Learned estimates of DFT results for possibly hypothetical materials (not first-principles results).

Q: What does ML-DFT-r2SCAN give for AlZr4S8 (space group #166)?
A: The shear modulus of elasticity is 41.2 GPa.

Q: What does ML-DFT-r2SCAN give for Sr14Eu8Bi9TeO12 (space group #149)?
A: The bulk modulus K is 50.4 GPa.